Machine-learning estimates for known or invented materials (not simulated directly)

formula  symmetry  case  theory  remark  result
Al0.4375Ga0.5625As/In0.8125Al0.1875As0.9375Sb0.0625, strained to GaAs (110)  -  -  ML-HSE06+SOC  this method failed a lab check  hole barrier from the first layer into the second -0.61 eV
Be3Sr8Te11  P2_12_12_1  -  ML-r2SCAN meta-GGA  -  electronic permittivity by r2SCAN 5.97
glassy Si0.89Ca0.11OxNy (N/(N+O) = 0.71)  -  -  ML-r²SCAN+rVV10  a learned potential made the glass  density 2.90 g/cm³
Mg3MoO8Sr3  C2/c  -  ML-r²SCAN+U  -  formation energy -2.83 eV per atom
As2Ba4BeCdP2  Cmc2_1  (110) slab  ML-r²SCAN+rVV10  -  ionization energy 3.01 eV
Ag(100)/Ra(100) stack  -  -  ML-r²SCAN+rVV10  this method failed a lab check  work of separation 1.22 J/m²
CZGSe (Cu2ZnGeSe4)  I-42m  Mg replacing Cu (Mg_Cu), in the growth that favours it most  ML-r²SCAN with HSE06 band edges  further charges may be stable  formation energy with Fermi level in mid gap 0.53 eV
CaZr3(PO4)3  Imma  -  ML-r²SCAN+U  -  bulk modulus 130 GPa
Sc5IrGa4  P4/mmm  -  ML-r2SCAN meta-GGA  -  predicted band gap 0.00 eV
CdRh4Zn4  I4mm  -  ML-r2SCAN meta-GGA  -  bulk modulus 167 GPa
GeO4Zr  Cmcm  (151) slab  ML-r2SCAN meta-GGA  -  ionization energy 7.58 eV
monolayer ZrNCl on TaS2  -  -  ML-r²SCAN+rVV10  -  unrelaxed work of separation 0.24 J/m²
SrCrZn2Al  Imm2  -  ML-r2SCAN meta-GGA  -  shear modulus 29.9 GPa
ZnSe/Zn0.8125Cd0.1875S0.3125Se0.6875, strained to GaAs (110)  -  -  ML-HSE06+SOC  this method failed a lab check  hole barrier from the first layer into the second 0.12 eV
Cd2GaNaS4  I-42m  Cr replacing Na (Cr_Na)  ML-r²SCAN+rVV10 with HSE06 band edges  further charges may be stable  transition level above valence band (+1/0) 1.96 eV
GaAlSeS  P63mc  -  ML-r2SCAN meta-GGA  -  formation energy -0.85 eV per atom
AlIn15P9N7  R3m  -  ML-r²SCAN and r²SCAN+rVV10  -  static dielectric constant 13.3
N6Na3Th2U  P3m1  -  ML-r2SCAN meta-GGA  -  predicted band gap 1.30 eV
NiCu2Al3  P4/mmm  (001) surface  ML-RPBE  -  adsorption energy of CO by RPBE -0.63 eV
Ru5Si3(010)/Ba3W2O9(01-12) stack  -  -  ML-r²SCAN+rVV10 with HSE06 band edges  this method failed a lab check  electron barrier 1.13 eV
Li4Mg3O5  R-3m  -  ML-r²SCANh  -  electronic permittivity 2.87
amorphous Al2O3–crystalline Hf3V interface  -  -  ML-r2SCAN meta-GGA  a learned potential made the glass  unrelaxed work of separation 4.21 J/m²
NaY2F7  R-3m  -  ML-r2SCAN meta-GGA  -  hole mass 5.5 m_e
CCa6Se5  P-3  -  ML-HSE06 hybrid DFT  -  predicted band gap 1.93 eV